Machine-learned estimates follow: all values approximate what the named method would give, and none is a calculation or measurement. Some random noise has been added.

For substitutional As at the buried interface of V5Si3-covered SiGe(110) (remark: an idealized interface), the ML-r2SCAN segregation energy (best interface site versus semiconductor bulk, negative values favour pile-up) is -1.3 eV.
The ML-r2SCAN+rVV10 data give the work of separation for the Pt(001)/SrF2(111) (fluorite structure) interface after the addition of 13.0 atoms of B per square nanometre (remark: this method failed a lab check: a work of adhesion's change between two substrates) as 0.77 J/m².
Question: For the Na interstitial immediately neighbouring Mg substituting for Ge in SiGe, ordered as zinc blende (the real alloy is random), what is the pair stabilization energy (energy saved by combining two neutral defects into a neutral complex) in ML-HSE06? Answer: 2.0 eV.
With ML-HSE06, the pair dissociation energy (energy needed to split the neutral pair into isolated neutral defects) for Si with Re at a site normally held by Si sitting right next to a single Ru interstitial is 1.92 eV.
For the Nb(110)/TiAl-ended Ti3AlC(111) (antiperovskite structure) interface after the addition of C at an areal density of 3.3 nm^-2 (remark: this method has passed no lab check, and failed one on pairs that react), we find the ML-r2SCAN+rVV10 relaxed work of separation to be 5.1 J/m2.
For a film of Sb(0001) on fluorite-type CoSi2(111) with Cl impurities at 9.1e14 cm⁻² at the interface (remark: not checked against measurements), the relaxed work of separation (cost per unit area of detaching the film, with the impurity on the more favourable face) expected from ML-r2SCAN is 0.28 J/m2.
The short answer is that the ML-HSE06 complex binding energy (sum of the two neutral formation energies minus that of the neutral pair) for CdTe with Na on the Cd sublattice sitting right next to an interstitial Na atom is about 2.4 eV.
The ML-r2SCAN data give the solute segregation energy (energy with the dopant at its preferred interface site less that with it in the semiconductor) for an interstitial O atom at the interface of Ca5Ge3 on Si(110) (remark: an idealized interface) as about -2.5 eV.
The ML-r2SCAN functional places the work of separation after relaxation for a layer of Pd(111) on a substrate of X2 oxyorthosilicate-type Y2SiO5(001) with O at 7.3 atoms per nm² sandwiched between them (remark: not checked against measurements) at 0.9 J/m².
The ML-r2SCAN value of the relaxed interfacial work of separation for the Cr(110)/YAlO3(001) (orthorhombic perovskite structure) boundary decorated with 2.6e14 N atoms per square centimetre (remark: not checked against measurements) is about 2.1 J/m2.
With the ML-r2SCAN functional, the relaxed work of separation (impurity left on the energetically preferred surface) for TiN(001) in contact with monazite-type LaPO4(010) across an interface containing C at a dose of 8.1e14 cm^-2 (remark: not checked against measurements) works out to 0.2 J/m².
This section concerns bulk 2H-MoS2 containing vanadium substituting for Mo and one P atom in place of a host S atom as nearest neighbours, whose defect binding energy (pair and separate parts all uncharged, positive means bound) in ML-HSE06 is -0.2 eV.
For Y at a site normally held by Si and a single Cd atom replacing Si on neighbouring sites in Si (Fd-3m), ML-HSE06 gives the pair dissociation energy (energy needed to split the neutral pair into isolated neutral defects) as 1.6 eV.
